Machine-learned estimates follow: all values approximate what the named method would give, and none is a calculation or measurement. Some random noise has been added.

ML-predicted HSE06 | an interstitial Fe atom bound to the Al4V complex in diamond-cubic Ge | interstitial trapping energy (energy before capture minus energy after, neutral charge states throughout) | about 2.3 eV
The value we adopt for the ML-predicted HSE06 incremental interstitial binding energy of the defect in diamond cubic Si (Fd-3m) made by adding an extra Cr atom between lattice sites to the vacancy-dopant cluster Mg3V (remark: all defects neutral) is 2.3 eV.
ML-predicted HSE06 binding energy (neutral pair from neutral constituents, > 0 is attractive) for the Ge–Hf complex (Ge_{Si}–Hfᵢ) in diamond cubic Si (Fd3̄m): 0.2 eV.
The ML-predicted HSE06 number for the pair binding energy (neutral defects, energy cost of separating the pair) of a C–B defect pair (C_i–B_i) in zinc-blende Si0.5Ge0.5 (F-43m, #216, atomically ordered alloy) is 2.8 eV.
Based on ML-predicted HSE06, the pair binding energy (> 0 is attractive) for neutral pair from neutral constituents for a Zr–Al defect pair (Zr_Ge–Al_i) in diamond-cubic Ge (Fd-3m) is estimated at about 3.09 eV.
The table lists the ML-predicted HSE06 association energy for neutral defects (positive if bound) for a Na interstitial complexed with substitutional Pt in silicon as 1.23 eV.
For the vacancy-centred Al2NV cluster in Si, we find the ML-predicted HSE06 cluster binding energy (isolated neutral vacancy and dopants minus the neutral cluster) to be 4.3 eV.
In this work, the binding energy for neutral defects (positive = bound) for Ti on Ge's site next to interstitial C in diamond-cubic Ge (Fd-3m) at the ML-predicted HSE06 level is 2.3 eV.
We consider an Ag–W defect pair (Ag(Si)–W(Si)) in zincblende SiGe (F-43m, modeled as an ordered alloy), for which the ML-predicted HSE06 binding energy of the complex (neutral defects, isolated defects minus complex) is 0.6 eV.
The trap binding energy (last interstitial only, all species neutral, positive if trapped) for an interstitial Hf atom added to a cluster of two N substituted next to a vacancy in Ge, according to ML-predicted HSE06, is 5.5 eV.
Using ML-predicted HSE06, we find that the binding energy (positive if they attract) (between neutral defects) for a Li_{Ge}-Br_{Ge} pair in zincblende Si₀.₅Ge₀.₅ (chemically ordered alloy) is 3.43 eV.
What does ML-predicted HSE06 give for the cluster binding energy (isolated neutral vacancy and dopants minus the neutral cluster) of a vacancy with one N and one S on neighbouring lattice sites in diamond-cubic Ge (Fd-3m)? 4.13 eV.
